Figure 3. Structure of NiBi₂S₄, whose ML-estimated highest optical phonon frequency is 308 cm⁻¹.